Surrogate-model predictions for known or invented materials (not simulated directly)

[ML-r2SCAN meta-GGA] monoclinic Na2O18Te4U3 (P2_1/c): hole mass = 4 mₑ
[ML-r2SCAN meta-GGA] orthorhombic Ce3Fe3S9Te2Tm (Pnma): hole mass = 6 mₑ
[ML-r2SCAN+rVV10] orthorhombic BeBi2O9V2 (Cmc2_1): hole mass = 3.1 mₑ
[ML-r2SCAN meta-GGA] ZnGeSbP (I212121): hole mass = 0.25 mₑ
[ML-r2SCAN+rVV10] triclinic C16H12Cl2VN8 (P-1): hole mass = 17 mₑ
[ML-r2SCAN meta-GGA] monoclinic Bi6O16P2Ti (C2): hole mass = 4 mₑ
[ML-r2SCAN meta-GGA] monoclinic AsN3OZn3 (Cm): hole mass = 1.2 mₑ
[ML-r2SCAN+rVV10] triclinic Ba6Cs6Cu12SSe13Te (P-1): hole mass = 1.9 mₑ
[ML-r2SCAN+U] monoclinic C6Li3Mn4O20Sr (P2_1/c): hole mass = 14 mₑ
[ML-r2SCAN+rVV10] rhombohedral AgNSr2 (R-3m): hole mass = 1.7 mₑ
[ML-r2SCAN+U] cubic ILa7Ni3Te13 (F-43c): hole mass = 1.4 mₑ
[ML-r2SCAN+rVV10] monoclinic C15H17Br3O2 (P2_1): hole mass = 10 mₑ
[ML-r2SCAN meta-GGA] rhombohedral C2MgO6Ra (R-3m): hole mass = 2.2 mₑ
[ML-r2SCAN+rVV10] monoclinic HoNaO2 (C2/c): hole mass = 3.0 mₑ
[ML-r2SCAN meta-GGA] orthorhombic F5LiZn2 (Cmcm): hole mass = 2.9 mₑ
[ML-r2SCAN+rVV10] OHgTeF (Pmma): hole mass = 1.0 mₑ
[ML-r2SCAN+rVV10] monoclinic GeSe9Tl4Tm3Y (P2_1/m): hole mass = 0.4 mₑ
[ML-r2SCAN+rVV10] BaNa2Y2Se3S2 (C2/c): hole mass = 0.9 mₑ
[ML-r2SCAN+rVV10] rhombohedral Na4P2Zn (R-3m): hole mass = 1.6 mₑ
[ML-r2SCAN+rVV10] monoclinic BaInLaS4 (P2_1/m): hole mass = 0.8 mₑ
[ML-r2SCAN meta-GGA] monoclinic LaO6Rb3Tb2 (C2/m): hole mass = 2.9 mₑ
[ML-r2SCAN+U] Sr2NbNiS4O4 (C2/c): hole mass = 4 mₑ
[ML-r2SCAN+U+rVV10] monoclinic Cl4MnNaTl (P2_1/m): hole mass = 2.7 mₑ
[ML-r2SCAN meta-GGA] Ge3CsHf3F20 (P63/m): hole mass = 16 mₑ